Approximate values from a learned model for known or invented materials:

the CaGa₄O₇(100)/tetragonal GeO₂(100) interface was studied in ML-r2SCAN+rVV10, where its interfacial dipole equals -0.6 eV.

P21/m HfSe3(001) on Pbam PbZrO3(001) was studied in ML-r2SCAN+rVV10, where its interfacial dipole equals -0.2 eV.

I4/mmm BaO2(001) on Fmmm Rb2P3(111) was studied in ML-r2SCAN+rVV10, where its interfacial dipole equals 0.8 eV.

Within ML-r2SCAN+rVV10, P-6m2 ZrTe(11-20) on P21/m ZrS3(001) is found to have an interfacial dipole of -1.3 eV.

P-4m2 CdZnTe2(100) [zincblende (110)] on Pm-3m BaSnO3(110) was studied in ML-r2SCAN+rVV10, where its interfacial dipole equals 0.3 eV.

Within ML-r2SCAN+rVV10, the NbAs₂(001)/Ag₂SO₄(011) interface is found to have an interfacial dipole of -0.4 eV.

Within ML-r2SCAN+rVV10, the BiI₃(0001)/CaO₂H₂(0001) interface is found to have an interfacial dipole of 0.1 eV.

Within ML-r2SCAN+rVV10, the tetragonal GeO₂(100)/ZrMo₂O₈(001) interface is found to have an interfacial dipole of 0.7 eV.

Within ML-r2SCAN+rVV10, the TiIr₃(100)/Si(100) interface, fit 2 is found to have an interfacial dipole of 0.3 eV.

the Cu₂CdGeTe₄(103)/AlGaAs₂(001) [zincblende (100)] interface was studied in ML-r2SCAN+rVV10, where its interfacial dipole equals 0.1 eV.

Within ML-r2SCAN+rVV10, the Mg₃P₂(110)/CaMg₂As₂(0001) interface is found to have an interfacial dipole of 0.6 eV.

Within ML-r2SCAN+rVV10, the In₄Sn₃O₁₂(001)/Ag₂GeS₃(110) interface is found to have an interfacial dipole of -0.2 eV.

Within ML-r2SCAN+rVV10, the GaSb(110)/Rb₂TeCl₆(111) interface is found to have an interfacial dipole of 0.4 eV.

Pnma GdAlO3(100) on P-1 In4Sn3O12(001) was studied in ML-r2SCAN+rVV10, where its interfacial dipole equals -0.4 eV.

Within ML-r2SCAN+rVV10, the MgSiN₂(010)/SrTiO₃(110) interface is found to have an interfacial dipole of 0.7 eV.

Fm-3m Na2Te(110) on F-43m AlAs(110) was studied in ML-r2SCAN+rVV10, where its interfacial dipole equals -1.6 eV.

the MoSi₂(101)/Bi₂O₂Se(112) interface was studied in ML-r2SCAN+rVV10, where its interfacial dipole equals 1.3 eV.

the TiN(100)/PrOCl(001) interface was studied in ML-r2SCAN+rVV10, where its interfacial dipole equals 0.0 eV.

Within ML-r2SCAN+rVV10, the WO₃(001)/BP(110) interface is found to have an interfacial dipole of 0.6 eV.

Within ML-r2SCAN+rVV10, Pm-3m HoRh(111) on R-3m Sb2Te3(0001) is found to have an interfacial dipole of -0.7 eV.

Within ML-r2SCAN+rVV10, the Cu₂ZnSiS₄(010)/ScAlCO(011̄2) interface is found to have an interfacial dipole of 1.0 eV.

Pnma Rb2ZnCl4(001) on I-42d CuGaSe2(110) was studied in ML-r2SCAN+rVV10, where its interfacial dipole equals -1.3 eV.

the Rh₂P(111)/hexagonal MoS₂(0001) interface was studied in ML-r2SCAN+rVV10, where its interfacial dipole equals -0.2 eV.

the LiCl(100)/SeO₂(100) interface was studied in ML-r2SCAN+rVV10, where its interfacial dipole equals 0.4 eV.